# Surrogate-model predictions for materials that may not exist (not simulated directly)

Calculations on Nb2As3 (C2/m, no. 12) with ML-DFT (r2SCAN) yield a reflectance (650 nm) of 48 %.